Estimated by a model fitted to DFT

According to surrogate r2SCAN+rVV10, CuTe(001) grown on Cu₂HgSiTe₄(001) (remark: this method failed a lab check: work of separation) has a work of separation of 0.3 J/m^2.